ML-HSE06 + SOC predicts that In0.25Al0.75As/CdS on GaAs(001) (remark: this method failed a lab check) has a band offset CBM(CdS) − CBM(In0.25Al0.75As) of -0.93 eV.
ML-HSE06 + SOC predicts that Ga0.75In0.25As/Ga0.6875In0.3125As on a (001) InP substrate (remark: this method failed a lab check) has a band offset CBM(In0.3125Ga0.6875As) − CBM(In0.25Ga0.75As) of -0.03 eV.
ML-HSE06 + SOC gives InAs/Mg0.4375Cd0.5625Te on a (001) CdTe substrate (remark: this method failed a lab check) a band offset CBM(Cd0.5625Mg0.4375Te) − CBM(InAs) of 1.52 eV.
ML-HSE06 + SOC predicts that Ga0.3125Al0.6875As/Al0.875Ga0.125As0.8125P0.1875 on a (001) GaAs substrate (remark: this method failed a lab check) has a band offset CBM(Al0.875Ga0.125As0.8125P0.1875) − CBM(Al0.6875Ga0.3125As) of -0.19 eV.
ML-HSE06 + SOC predicts that AlAs0.25Sb0.75/ZnSe0.4375Te0.5625 on InP(110) (remark: this method failed a lab check) has a band offset CBM(ZnSe0.4375Te0.5625) − CBM(AlAs0.25Sb0.75) of 0.02 eV.
ML-HSE06 + SOC predicts that Si/Al0.4375Ga0.5625As on Ge(110) (remark: this method failed a lab check) has a band offset CBM(Al0.4375Ga0.5625As) − CBM(Si) of 0.70 eV.
ML-HSE06 + SOC gives Si0.3125Ge0.625Sn0.0625/Sn0.0625Ge0.9375 on a (110) Ge substrate (remark: this method failed a lab check) a band offset CBM(Ge0.9375Sn0.0625) − CBM(Si0.3125Ge0.625Sn0.0625) of -0.07 eV.
ML-HSE06 + SOC predicts that In0.25Ga0.75As0.75Sb0.25/Hg0.0625Cd0.9375S on ZnTe(001) (remark: this method failed a lab check) has a band offset CBM(Hg0.0625Cd0.9375S) − CBM(In0.25Ga0.75As0.75Sb0.25) of 0.05 eV.
ML-HSE06 + SOC predicts that In0.25Ga0.75As0.625Sb0.375/Al0.5In0.5N on a (110) InP substrate (remark: this method failed a lab check) has a band offset CBM(In0.5Al0.5N) − CBM(In0.25Ga0.75As0.625Sb0.375) of -0.03 eV.
ML-HSE06 + SOC predicts that Ga0.625In0.375Sb/InAs on a (001) Al0.875Ga0.125Sb substrate (remark: this method failed a lab check) has a band offset CBM(InAs) − CBM(In0.375Ga0.625Sb) of -0.75 eV.
ML-HSE06 + SOC gives In0.375Ga0.625As/In0.3125Al0.6875P on GaAs(001) (remark: this method failed a lab check) a band offset CBM(In0.3125Al0.6875P) − CBM(In0.375Ga0.625As) of 0.33 eV.
ML-HSE06 + SOC predicts that In0.5Al0.5As/InAs0.3125P0.6875 on GaSb(001) (remark: this method failed a lab check) has a band offset CBM(InAs0.3125P0.6875) − CBM(In0.5Al0.5As) of -0.30 eV.
ML-HSE06 + SOC gives AlN/Al0.75Ga0.25Sb on InAs0.625P0.375(001) (remark: this method failed a lab check) a band offset CBM(Al0.75Ga0.25Sb) − CBM(AlN) of -0.03 eV.
ML-HSE06 + SOC predicts that AlAs0.9375Sb0.0625/In0.375Ga0.625As0.625P0.375 on GaAs(001) (remark: this method failed a lab check) has a band offset CBM(In0.375Ga0.625As0.625P0.375) − CBM(AlAs0.9375Sb0.0625) of -0.20 eV.
ML-HSE06 + SOC predicts that In0.75Al0.25As0.9375Sb0.0625/In0.375Al0.625As0.4375Sb0.5625 on InAs(001) (remark: this method failed a lab check) has a band offset CBM(In0.375Al0.625As0.4375Sb0.5625) − CBM(In0.75Al0.25As0.9375Sb0.0625) of 0.79 eV.
ML-HSE06 + SOC predicts that Ga0.4375Al0.5625Sb/In0.6875Ga0.3125As0.375Sb0.625 on a (001) GaSb substrate (remark: this method failed a lab check) has a band offset CBM(In0.6875Ga0.3125As0.375Sb0.625) − CBM(Al0.5625Ga0.4375Sb) of -0.97 eV.
ML-HSE06 + SOC predicts that InP/AlSb0.75P0.25 on a (110) MgS0.625Te0.375 substrate (remark: this method failed a lab check) has a band offset CBM(AlP0.25Sb0.75) − CBM(InP) of 0.63 eV.
ML-HSE06 + SOC predicts that Ga0.625In0.375As/Al0.0625Ga0.9375P0.125Sb0.875 on a (110) GaAs0.3125Sb0.6875 substrate (remark: this method failed a lab check) has a band offset CBM(Al0.0625Ga0.9375P0.125Sb0.875) − CBM(In0.375Ga0.625As) of 0.93 eV.
ML-HSE06 + SOC predicts that Zn0.75Mg0.25O/Al0.75In0.25N on a (10−10) GaN substrate (remark: this method failed a lab check) has a band offset CBM(In0.25Al0.75N) − CBM(Mg0.25Zn0.75O) of 0.09 eV.
ML-HSE06 + SOC predicts that In0.5Al0.5As0.0625P0.9375/Ge0.34375Si0.65625 on a (110) Si substrate (remark: this method failed a lab check) has a band offset CBM(Si0.65625Ge0.34375) − CBM(In0.5Al0.5As0.0625P0.9375) of 0.10 eV.
ML-HSE06 + SOC gives In0.25Ga0.75As0.875Sb0.125/Cd0.5625Mg0.4375S0.6875Te0.3125 on a (110) Ge substrate (remark: this method failed a lab check) a band offset CBM(Cd0.5625Mg0.4375S0.6875Te0.3125) − CBM(In0.25Ga0.75As0.875Sb0.125) of 0.07 eV.
ML-HSE06 + SOC gives Al0.75Ga0.25As/In0.25Al0.25Ga0.5As on GaAs(001) (remark: this method failed a lab check) a band offset CBM(In0.25Al0.25Ga0.5As) − CBM(Al0.75Ga0.25As) of -0.20 eV.
ML-HSE06 + SOC gives Ge0.625Si0.375/Ge0.25Si0.75 on a (001) Si0.75Ge0.25 substrate (remark: this method failed a lab check) a band offset CBM(Si0.75Ge0.25) − CBM(Si0.375Ge0.625) of -0.18 eV.
ML-HSE06 + SOC predicts that Al0.8125In0.1875Sb/AlSb0.0625As0.9375 on a (001) GaSb substrate (remark: this method failed a lab check) has a band offset CBM(AlAs0.9375Sb0.0625) − CBM(In0.1875Al0.8125Sb) of -0.61 eV.